These calculated values have been blurred a little, so none is exact

[approximate HSE06] monoclinic HfO2, extra, interstitial F atom paired with a H interstitial (remark: F_i–H_i can rearrange into a lower defect): thermodynamic +1/0 level above the valence band = 1.45 eV
[approximate HSE06] 3C-SiC in F-43m, carbon on the silicon site next to oxygen at a carbon site (remark: at or just beyond a band edge in HSE06): energy of the +1/0 transition above the valence band top = 2.42 eV
[approximate HSE06] diamond cubic Si, complex of Au at a site normally held by Si and an interstitial Li atom at nearest-neighbour separation: -1/-2 charge-state transition energy above the VBM = 0.92 eV